Machine-learning estimates, not calculations

{"formula": "corundum (Al2O3)", "case": "complex of a Li-on-Al substitution and a Ba-on-Al substitution", "xc": "estimated HSE06", "remark": "shallow levels aren't counted", "(2−/−) charge transition level below the CBM [eV]": 5.83}